Surrogate-model predictions

Q: What does ML-predicted HSE06 give for P_int in charge state +3 in GeO2 (α-quartz)?
A: The migration barrier is 1.55 eV.

Q: What does ML-r2SCAN give for migration of interstitial palladium in WSe2 (space group P63/mmc) (bulk 2H, charge 0)?
A: The diffusion barrier is 0.99 eV.